Estimated by a model fitted to DFT

We ran estimated r2SCAN meta-GGA on iron interstitial migration in silicon carbide (P6_3mc) (4H, q = +1) and found that its migration barrier is 2.35 eV.
We ran estimated r2SCAN meta-GGA on zinc interstitial migration in indium(III) oxide (Ia-3) (bixbyite, q = 0) and found that its migration barrier is 1.06 eV.
When O migration by the vacancy mechanism in Ge (Fd-3m) (diamond-cubic, on Ge's site, paired with a vacancy of Ge, charge -2) is calculated with estimated HSE06 hybrid DFT, the migration barrier is 1.26 eV.
When In migration by the vacancy mechanism in ZrN (Fm-3m) (rock-salt, on N's site, paired with a vacancy of N) is calculated with estimated r2SCAN meta-GGA, the migration barrier is 3.99 eV.
When manganese interstitial migration in zinc(II) selenide (q = +2) is calculated with ML-estimated r2SCAN meta-GGA, the migration barrier is 0.54 eV.
When ruthenium interstitial migration in InGaAs2 (P-4m2) (ordered zinc-blende, q = 0) is calculated with ML-r2SCAN meta-GGA, the migration barrier is 0.59 eV.
When vacancy-assisted diffusion of substitutional tellurium on phosphorus sites in indium(III) phosphide (q = -2) is calculated with estimated r2SCAN meta-GGA, the migration barrier is 2.72 eV.
We ran ML-estimated r2SCAN meta-GGA on Si migration by the interstitial mechanism in GaP (F-43m) (zinc-blende, charge +4) and found that its migration barrier is 1.66 eV.
We ran ML-estimated r2SCAN meta-GGA on vacancy-assisted diffusion of substitutional selenium on oxygen sites in lithium tantalate (R3c) (rhombohedral, q = 0) and found that its migration barrier is 3.99 eV.
We ran ML-predicted r2SCAN meta-GGA on palladium interstitial migration in zinc(II) oxide (q = +3) and found that its migration barrier is 0.9 eV.
When vacancy-assisted diffusion of substitutional aluminum on niobium sites in niobium metal is calculated with surrogate r2SCAN meta-GGA, the migration barrier is 0.97 eV.
When vacancy-assisted diffusion of substitutional fluorine on molybdenum sites in molybdenum is calculated with surrogate r2SCAN meta-GGA, the migration barrier is 1.19 eV.
We ran ML-predicted r2SCAN meta-GGA on selenium interstitial migration in silicon nitride (P6_3/m) (β-phase, q = 0) and found that its migration barrier is 0.31 eV.
When vacancy-assisted diffusion of substitutional zirconium on zinc sites in zinc telluride (q = 0) is calculated with ML-predicted r2SCAN meta-GGA, the migration barrier is 1.46 eV.
We ran ML-estimated r2SCAN meta-GGA on vacancy-assisted diffusion of substitutional arsenic on ruthenium sites in ruthenium metal and found that its migration barrier is 1.93 eV.
When iron interstitial migration in yttrium aluminum garnet (Ia-3d) (garnet, q = 0) is calculated with ML-estimated HSE06 hybrid DFT, the migration barrier is 0.59 eV.
We ran estimated r2SCAN meta-GGA on silver interstitial migration in gallium(III) nitride (q = +2) and found that its migration barrier is 0.81 eV.
When vacancy-assisted diffusion of substitutional carbon on aluminum sites in aluminum oxide (R-3c) (corundum, q = -2) is calculated with ML-r2SCAN meta-GGA, the migration barrier is 2.64 eV.
When argon interstitial migration in HZO (Pc) (ordered ferroelectric, q = 0) is calculated with ML-estimated r2SCAN meta-GGA, the migration barrier is 1.52 eV.
When zirconium interstitial migration in LAO (R-3c) (rhombohedral, q = +4) is calculated with ML-predicted r2SCAN meta-GGA, the migration barrier is 2.93 eV.
When indium interstitial migration in germania (P4_2/mnm) (rutile, q = +3) is calculated with ML-estimated r2SCAN meta-GGA, the migration barrier is 0.58 eV.
When W migration by the interstitial mechanism in Ga2O3 (C2/m) (β-phase, charge +2) is calculated with ML-r2SCAN meta-GGA, the migration barrier is 1.28 eV.
When Si migration by the interstitial mechanism in CaF2 (Fm-3m) (fluorite-type, charge +4) is calculated with ML-estimated r2SCAN meta-GGA, the migration barrier is 2.45 eV.
When Ba migration by the interstitial mechanism in ZrO2 (P21/c) (monoclinic, charge +2) is calculated with surrogate HSE06 hybrid DFT, the migration barrier is 2.25 eV.